Learned estimates of DFT results for known or invented materials.

When β-In₀.₂₅Ga₁.₇₅O₃/β-Al₀.₅In₀.₅GaO₃ grown on β-Al₁.₅Ga₀.₅O₃(010) is calculated with an ML model of a dielectric-dependent hybrid + spin-orbit coupling (remark: this method failed a lab check), the electron barrier from the first layer into the second is 0.10 eV.
We ran an ML model of a dielectric-dependent hybrid + spin-orbit coupling on SrHfO₃/Sr₀.₅Pb₀.₅SnO₃ grown on KTaO₃(001) (remark: this method failed a lab check) and found that its electron barrier from the first layer into the second is -2.04 eV.
When β-Al₁.₂₅Ga₀.₇₅O₃/β-Al₁.₅In₀.₅O₃ grown on β-Al₀.₇₅Ga₁.₂₅O₃(−201) is calculated with an ML model of a dielectric-dependent hybrid + spin-orbit coupling (remark: this method failed a lab check), the electron barrier from the first layer into the second is -0.14 eV.
We ran an ML model of a dielectric-dependent hybrid + spin-orbit coupling on Sr0.5Pb0.5Zr0.25Ti0.75O3/NaSbO3 on Ba0.5Sr0.5TiO3(001) (remark: this method failed a lab check) and found that its electron barrier from the first layer into the second is -1.40 eV.